amorphous Ta79Nb14Hf7 oxide
functional: ML-r²SCAN with HSE06's shift
remark: a learned potential made the glass; this method failed a lab check
estimated Eg (Tauc): 4.50 eV

IrSi/diamond(001) Schottky contact
functional: ML-DFT (r2SCAN)
interface energy: 3.97 J m-2

Zr3Au (Pm-3n, #223)
functional: ML-DFT (r2SCAN)
compression modulus: 124 GPa

cubic TlBr(110)/hexagonal SrAgP(0001) interface
functional: ML-r²SCAN+rVV10 with HSE06 band edges
valence band offset ΔEv (positive if lower in SrAgP): -2.39 eV

crystalline Mn on amorphous Al2O3
functional: ML-DFT (r2SCAN)
remark: a learned potential made the glass; this method failed a lab check
gate electrode EWF: 4.35 eV

BaGa(BO3)F2 (P6_3/m, #176), sulfur substitutional on fluorine, defect formation energy minimized over growth conditions
functional: ML-r²SCAN with HSE06 band edges
remark: further charges may be stable
formation energy with the Fermi level at midgap: 2.41 eV

Ca2IrZnC (P4/mmm), (102) surface
functional: ML-DFT (r2SCAN)
work function φ: 2.95 eV

SnGeSb2Te2 (P3m1)
functional: ML-r²SCAN+rVV10
compression modulus: 34.1 GPa

tetragonal Ba2PbO4(001) covered by tetragonal WSi2(110)
functional: ML-r²SCAN+rVV10 with HSE06 band edges
remark: this method failed a lab check
ΦBn: -0.15 eV

P-421c Pd4Se(001) on Fm-3m Mg2Sn(111)
functional: ML-r²SCAN+rVV10 with HSE06 band edges
remark: this method failed a lab check
ΦBn: 0.17 eV

NbCuGe (P6_3/mmc, #194), (10-10) surface
functional: ML-DFT (r2SCAN)
work function φ: 4.79 eV

BaCe4Al2P2Ir6 (C2/m, #12)
functional: ML-r²SCAN, quasi-harmonic to first order
mean linear thermal expansion coefficient at 300 K from r2SCAN: 9.3 ppm/K